crystal, space group, method, energy by which the lowest direct gap exceeds the band gap with the DD-r2SCANH functional [eV]
KLi3Se2, P-3m1, ML-DD-r2SCANH with spin-orbit coupling, 0.166